Surrogate-model predictions

We ran ML-predicted r²SCAN+rVV10 on P4132 Mo3Al2C(100) on Fm-3m Tl2PtCl6(100) (remark: this method failed a lab check: work of separation) and found that its separation work is 0.96 J m⁻².
We ran ML-predicted r²SCAN+rVV10 on RbDyO2(0001) with a BaAg2(011) overlayer (remark: this method failed a lab check: work of separation) and found that its separation work is 0.27 J m⁻².
We ran ML-predicted r²SCAN+rVV10 on La2Si2O7(011) with a GdScO3(100) overlayer and found that its separation work is 1.09 J m⁻².
We ran ML-predicted r²SCAN+rVV10 on Pm-3m LuPd(110) on Fm-3m Ar(110) (remark: this method failed a lab check: work of separation) and found that its separation work is 0.12 J m⁻².
We ran ML-predicted r²SCAN+rVV10 on P42/mnm IrO2(100) on I-42d ZnSnSb2(110) (remark: this method failed a lab check: work of separation) and found that its separation work is 1.98 J m⁻².
We ran ML-predicted r²SCAN+rVV10 on SrPd2(100) with a FePt(101) overlayer and found that its separation work is 2.43 J m⁻².
We ran ML-predicted r²SCAN+rVV10 on Ni2B(101) with a Ti3AlN(110) overlayer and found that its separation work is 4.55 J m⁻².
When SrMg2N2(0001) with a NiF2(100) overlayer is calculated with ML-predicted r²SCAN+rVV10, the separation work is 1.02 J m⁻².
When Ta2C(10-10) with a TaNi2(110) overlayer is calculated with ML-predicted r²SCAN+rVV10, the separation work is 5.13 J m⁻².
When Ag2SO4(011) with an InGaP2(100) [zincblende (110)] overlayer is calculated with ML-predicted r²SCAN+rVV10, the separation work is 1.28 J m⁻².
We ran ML-predicted r²SCAN+rVV10 on ZrCoBi(100) with a Ti2O(0001) overlayer (remark: this method failed a lab check: work of separation) and found that its separation work is 3.31 J m⁻².
We ran ML-predicted r²SCAN+rVV10 on Hf2Si(101) with a NbC(100) overlayer and found that its separation work is 3.17 J m⁻².
When Pm-3m MgPd(100) on I41/amd ZrSiO4(110) is calculated with ML-predicted r²SCAN+rVV10 (remark: this method failed a lab check: work of separation), the separation work is 1.39 J m⁻².
When R-3 Pd20Te7(01-12) on Pm-3m BaMoO3(100) is calculated with ML-predicted r²SCAN+rVV10, the separation work is 1.49 J m⁻².
We ran ML-predicted r²SCAN+rVV10 on V(110) with an Ir3Si(001) overlayer and found that its separation work is 6.64 J m⁻².
When K2Se(111) with a hexagonal BN(0001) overlayer is calculated with ML-predicted r²SCAN+rVV10, the separation work is 0.24 J m⁻².